These calculated values have been blurred a little, so none is exact

1. B3 AlAs, nearest-neighbour pair of O occupying one As site and Si on the Al sublattice: approximate HSE06 binding energy in the neutral charge state 2.3 eV
2. wurtzite ZnO, N on O's site next to a vacancy of O: approximate HSE06 pair binding energy at total charge -1 0.18 eV
3. zinc-blende GaAs, Be on Ga's site next to interstitial H: approximate HSE06 binding energy (Fermi level at mid-gap) 0.55 eV
4. beta-Ga2O3, In occupying one Ga site directly beside one Al atom in place of a host Ga atom: approximate HSE06 Fermi-level-dependent binding energy at the conduction band's bottom 0.03 eV